# ML estimates for real and hypothetical materials (not first-principles results)

Task: estimate the ML-DFT-r2SCAN result for melt-quenched amorphous 72.5CaO-9.9Al2O3-17.6SiO2 (mol%) (remark: a learned potential made the glass).
Answer: estimated gap with tail states 3.8 eV

Task: estimate the ML-DFT-r2SCAN result for amorphous Al43Ga30Si27 oxide (remark: a learned potential made the glass).
Answer: estimated gap with tail states 3.8 eV

Task: estimate the ML-DFT-HSE06 result for melt-quenched amorphous 68.4SiO2-29.6Al2O3-2La2O3 (mol%) (remark: a learned potential made the glass).
Answer: estimated gap with tail states 5.7 eV

Task: estimate the ML-r²SCAN+D3 result for amorphous Ga31Sb29S40 (remark: a learned potential made the glass).
Answer: estimated gap without tail states 1.5 eV

Q: What does ML-DFT-HSE06 give for melt-quenched amorphous Si39S25Se36 (remark: a learned potential made the glass)?
A: The estimated gap without tail states is 3.1 eV.

Task: estimate the ML-DFT-HSE06 result for amorphous Ga5Si5Te72S18 (remark: a learned potential made the glass).
Answer: estimated gap without tail states 1.3 eV

Q: What does ML-DFT-HSE06 give for melt-quenched amorphous Si10Ge3Se82S5 (remark: a learned potential made the glass)?
A: The estimated gap without tail states is 2.4 eV.

Q: What does ML-DFT-r2SCAN give for melt-quenched amorphous 44SrO-34SiO2-22MgO (mol%) (remark: a learned potential made the glass)?
A: The estimated gap with tail states is 4.0 eV.

Task: estimate the ML-r²SCAN+D3 result for melt-quenched amorphous Si9Sb3Te70Se18 (remark: a learned potential made the glass).
Answer: estimated gap without tail states 1.0 eV

Task: estimate the ML-DFT-HSE06 result for amorphous S80Ti20 oxynitride with 35% N (remark: a learned potential made the glass).
Answer: estimated gap with tail states 2.8 eV

Task: estimate the ML-DFT-HSE06 result for melt-quenched amorphous Si0.67Ti0.2La0.13O0.967N0.645 (remark: a learned potential made the glass).
Answer: estimated gap with tail states 3.2 eV

Task: estimate the ML-DFT-HSE06 result for melt-quenched amorphous Ga31As13Se56 (remark: a learned potential made the glass).
Answer: estimated gap without tail states 2.4 eV

Q: What does ML-DFT-HSE06 give for melt-quenched amorphous Y0.69Si0.31O1.441N0.143 (remark: a learned potential made the glass)?
A: The estimated gap with tail states is 4.6 eV.

Q: What does ML-DFT-r2SCAN give for amorphous Si51Al27Y22 oxide (remark: a learned potential made the glass)?
A: The estimated gap with tail states is 4.6 eV.

Q: What does ML-DFT-r2SCAN give for melt-quenched amorphous 53.7Al2O3-11.6Sc2O3-21.5SiO2-13.2SrO (mol%) (remark: a learned potential made the glass)?
A: The estimated gap with tail states is 4.3 eV.

Task: estimate the ML-DFT-r2SCAN result for melt-quenched amorphous Te0.57Al0.39Sc0.04O1.027N0.506 (remark: a learned potential made the glass).
Answer: estimated gap with tail states 2.0 eV

Q: What does ML-DFT-HSE06 give for amorphous Si78Y14Sc8 oxide (remark: a learned potential made the glass)?
A: The estimated gap with tail states is 5.9 eV.

Task: estimate the ML-DFT-HSE06 result for melt-quenched amorphous Si0.7Y0.16Ti0.14O1.396N0.349 (remark: a learned potential made the glass).
Answer: estimated gap with tail states 3.6 eV

Q: What does ML-DFT-HSE06 give for melt-quenched amorphous Si0.67Al0.33O1.404N0.288 (remark: a learned potential made the glass)?
A: The estimated gap with tail states is 4.9 eV.

Task: estimate the ML-r²SCAN+D3 result for melt-quenched amorphous As40Al6Se44S10 (remark: a learned potential made the glass).
Answer: estimated gap without tail states 1.7 eV

Task: estimate the ML-r²SCAN+D3 result for melt-quenched amorphous As9Ga12P67Te12 (remark: a learned potential made the glass).
Answer: estimated gap without tail states 1.4 eV

Task: estimate the ML-r²SCAN+D3 result for amorphous Sb26Se74 (remark: a learned potential made the glass).
Answer: estimated gap without tail states 1.0 eV

Task: estimate the ML-DFT-HSE06 result for melt-quenched amorphous 64SiO2-36MgO (mol%) (remark: a learned potential made the glass).
Answer: estimated gap with tail states 5.5 eV

Task: estimate the ML-DFT-HSE06 result for melt-quenched amorphous 81SiO2-19La2O3 (mol%) (remark: a learned potential made the glass).
Answer: estimated gap with tail states 5.8 eV

Task: estimate the ML-DFT-r2SCAN result for Si0.38Al0.37Y0.15Mg0.1OxNy glass (N/(N+O) = 0.06) (remark: a learned potential made the glass).
Answer: estimated gap with tail states 4.0 eV

Q: What does ML-DFT-HSE06 give for melt-quenched amorphous As15Ge16S69 (remark: a learned potential made the glass)?
A: The estimated gap without tail states is 3.0 eV.

Q: What does ML-r²SCAN+D3 give for amorphous Sb33Si16S36Ga15 (remark: a learned potential made the glass)?
A: The estimated gap without tail states is 1.5 eV.

Task: estimate the ML-DFT-r2SCAN result for melt-quenched amorphous Si0.77Al0.12Ta0.11O1.71N0.19 (remark: a learned potential made the glass).
Answer: estimated gap with tail states 3.2 eV

Task: estimate the ML-DFT-r2SCAN result for melt-quenched amorphous Al0.61Si0.39O1.11N0.39 (remark: a learned potential made the glass).
Answer: estimated gap with tail states 3.5 eV

Q: What does ML-r²SCAN+D3 give for melt-quenched amorphous As28Si7Se53S12 (remark: a learned potential made the glass)?
A: The estimated gap without tail states is 1.9 eV.

Task: estimate the ML-r²SCAN+D3 result for melt-quenched amorphous As59Ge12Sb22Te7 (remark: a learned potential made the glass).
Answer: estimated gap without tail states 1.1 eV

Task: estimate the ML-r²SCAN+D3 result for melt-quenched amorphous Ge29Sb6S65 (remark: a learned potential made the glass).
Answer: estimated gap without tail states 2.3 eV